ML estimates (not simulated directly):

At the ML-DFT (r2SCAN) level, Mn2CuFe (P4mm) shows a stiffness coefficient c$_{13}$ of 88 GPa.

According to ML-DFT (r2SCAN), RaPdO$_{2}$ (Cmcm, no. 63) has a stiffness coefficient c$_{13}$ of 47 GPa.

According to ML-r²SCAN+rVV10, ZnCdSeS (R3m) has a stiffness coefficient c$_{13}$ of 42 GPa.

At the ML-DFT (r2SCAN) level, BaSc$_{4}$Ta$_{5}$ (P4/mmm, no. 123) shows a stiffness coefficient c$_{13}$ of 42 GPa.